Rough figures, taken from calculations and perturbed at random.

In approximate HSE06, the binding energy (positive if they attract) (between neutral defects) associated with titanium replacing zirconium paired with yttrium replacing zirconium in monoclinic zirconia is about 0.01 eV.
Q: What is the approximate HSE06 binding energy (positive if they attract) (between neutral defects) for F on O's site next to a vacancy of Al in θ-Al2O3 (C2/m)? A: 6.4 eV.
The approximate HSE06 prediction for the binding energy (positive if they attract) (between neutral defects) of phosphorus replacing sulfur paired with tungsten replacing molybdenum in molybdenite (molybdenum disulfide) (P6₃/mmc, hexagonal) is about 0.28 eV.
At the approximate HSE06 level, the binding energy (positive if they attract) (between neutral defects) for beryllium replacing boron paired with carbon replacing boron in c-boron nitride is about 5.88 eV.
Checked the approximate HSE06 binding energy (positive if they attract) (between neutral defects) for silicon replacing arsenic paired with silicon replacing boron in c-boron arsenide and got about 2.22 eV.
Approximate HSE06 | nitrogen replacing oxygen paired with the hydrogen interstitial in alpha-alumina | binding energy (positive if they attract) (between neutral defects) | 4.91 eV
With approximate HSE06, the binding energy (positive if they attract) (between neutral defects) for lanthanum replacing zirconium paired with yttrium replacing zirconium in zircon (ZrSiO₄) is 0.93 eV.
The approximate HSE06 data give the binding energy (positive if they attract) (between neutral defects) for nitrogen replacing oxygen paired with zinc replacing copper in cubic Cu₂O (cuprous oxide) (Pn-3m, cubic) as 1.8 eV.
With approximate HSE06, the binding energy (positive if they attract) (between neutral defects) for selenium replacing sulfur paired with the hydrogen interstitial in 2H-molybdenum disulfide is 0.30 eV.
For the binding energy (positive if they attract) (between neutral defects) of silicon replacing aluminum paired with titanium replacing aluminum in alpha-alumina, approximate HSE06 yields 2.5 eV.
Our approximate HSE06 estimate of the binding energy (positive if they attract) (between neutral defects) for the bismuth–vacancy pair (E center) in Ge (germanium) is 1.9 eV.
Applied to In on Ga's site next to O on N's site in wurtzite GaN (P63mc), approximate HSE06 gives the binding energy (positive if they attract) (between neutral defects) as about -0.18 eV.
Next is zirconium replacing indium paired with the hydrogen interstitial in cubic indium oxide, where approximate HSE06 puts the binding energy (positive if they attract) (between neutral defects) at -0.22 eV.
Next is Be on Ga's site next to a vacancy of N in wurtzite GaN (P63mc), where approximate HSE06 puts the binding energy (positive if they attract) (between neutral defects) at 4.05 eV.
For magnesium replacing zinc paired with a zinc-on-gallium antisite in monoclinic InGaZnO₄ (IGZO) (P2/m, monoclinic, long-range-ordered alloy), the binding energy (positive if they attract) (between neutral defects) at the approximate HSE06 level of theory is about -0.54 eV.
